Surrogate-model predictions

- α-quartz SiO2 [P3221], As_O-Cd_Si pair: ML-predicted HSE06 binding energy of the 0 complex 4.28 eV
- monoclinic ZrO2, Ti on the Zr sublattice in the first coordination shell of substitutional Ti on the Zr site: ML-predicted HSE06 binding energy (Fermi level at the conduction band's bottom) -0.31 eV
- 4H-SiC [P63mc], Mg_Si-Te_C pair: ML-predicted HSE06 binding energy (positive if they attract) (Fermi level at mid-gap) 2.63 eV
- monoclinic HfO2 [P21/c], interstitial H next to interstitial Ni: ML-predicted HSE06 binding energy (positive if they attract) (H_i(-1) + Ni_i(0) → H_i–Ni_i(-1)) 0.46 eV